Throughout this document, values are a machine-learned model's estimates of what the named functional would produce, not calculations or measurements. Some random noise has been added.

[ML-estimated hybrid DFT (HSE06)] The binding energy E_b for neutral defects (isolated defects minus complex) for a substitutional Be impurity complexed with a substitutional Cr impurity in Si is 0.4 eV.
System: Be on a host lattice site at the Si(111) face beneath a layer of Pt2Si (remark: an idealized interface); functional: ML-estimated DFT (r2SCAN); dopant segregation energy (best interface site relative to the semiconductor interior, negative if the interface is preferred): -0.51 eV.
For an Al–Au defect pair (Al<sub>Ge</sub>–Au<sub>i</sub>) in α-germanium, the ML-estimated hybrid DFT (HSE06) binding energy (positive if they attract) (between neutral defects) is about 0.9 eV.
The short answer is that the ML-estimated hybrid DFT (HSE06) trapping energy (energy released when the neutral cluster binds one more neutral interstitial) for the Hf_i defect added to a monovacancy with two Se substituted in its first shell in Si is about 2.54 eV.
If you need the pairing energy (neutral pair from neutral constituents, positive means attraction) for Al on Ge's site next to Ga on Ge's site in diamond-cubic Ge (Fd-3m), ML-estimated hybrid DFT (HSE06) gives -0.02 eV.
System: the Re–Si complex (Re_Cu–Si_O) in cuprite (Cu2O); functional: ML-estimated hybrid DFT (HSE06); pairing energy for neutral defects (energy released on pairing): about 2.1 eV.
Density functional theory with ML-estimated r²SCAN+rVV10 puts the work of separation (relaxed, with the impurity staying on whichever surface gives the lower energy) for a film of Ta(110) on Fe2P-structured Pd2Si(10-11) with 2.3 N atoms per square nanometre at the interface (remark: this method has passed no lab check, and failed one on pairs that react) at about 3.1 J m-2.
This section concerns a complex of boron at the gallium position and a sodium interstitial in zinc blende GaAs, whose pairing energy (energy cost of separating the pair) for neutral pair from neutral constituents in ML-estimated hybrid DFT (HSE06) is about 0.0 eV.
Here the pair binding energy for Fe occupying one W site as a nearest neighbour of one Na atom in place of a host W atom in WS2 monolayer (remark: all defects neutral) is given by ML-estimated hybrid DFT (HSE06) as 0.55 eV.
According to ML-estimated hybrid DFT (HSE06), the full dissociation energy (cost of separating the cluster into a vacancy and individual dopants, all neutral) for a monovacancy with two N and two Se substituted in its first shell in diamond cubic Si (Fd-3m) equals about 10.8 eV.
For reference, the ML-estimated DFT (r2SCAN) segregation energy for an interface between ZrSi2 and Ge(110) containing Te occupying one Ge site (remark: an idealized interface) is about -2.93 eV.
Density functional theory with ML-estimated hybrid DFT (HSE06) puts the binding energy (positive if they attract) (between neutral defects) for the Na-Cl pair (Na_Zr–Cl_O) in monoclinic ZrO2 at 5.6 eV.
Checked the ML-estimated r²SCAN+rVV10 relaxed work of separation (impurity left on the energetically preferred surface) for Al(001) bonded to TiO2(110) (rutile type) with H at an areal density of 11.5 nm^-2 in between (remark: this method failed a lab check: a work of adhesion's change between two substrates) and got 1.22 J m-2.
This section concerns an overlayer of Ag(111) on TiO2(110) (rutile type) with 5.2e14 atoms/cm² of O at the buried interface (remark: this method failed a lab check: a work of adhesion's change between two substrates), whose relaxed work of separation (impurity left on the energetically preferred surface) in ML-estimated r²SCAN+rVV10 is 1.7 J m-2.
Based on ML-estimated DFT (r2SCAN), the interfacial work of separation for Sn(100) on tugarinovite-structured MoO2(100) with 8.2 Cl atoms per square nanometre between them (remark: not checked against measurements) is estimated at 0.76 J m-2.
